A fitted model's guesses for possibly hypothetical materials

ML-DFT-r2SCAN run on InTa7O19 (indium tantalum oxide) [P-6c2, no. 188] finished: ε_inf = 5.27
ML-r2SCAN+rVV10 with HSE06 band edges run on 1L-PtS2/NbS2 (remark: this method failed a lab check) finished: electron barrier height = 1.78 eV
ML-DFT-r2SCAN run on DyTaN2 (dysprosium tantalum nitride) [P6_3/mmc, no. 194], (10-11) facet finished: electron work function = 3.14 eV
ML-DFT-HSE06 run on Zr3NiPt2In2Te [P-1] finished: predicted band-gap energy = 0.20 eV